Surrogate-model predictions

At the surrogate HSE06 level, a beryllium atom at an interstitial site paired with a F_i interstitial in m-HfO2 shows a binding energy, neutral complex from neutral partners of 3.32 eV.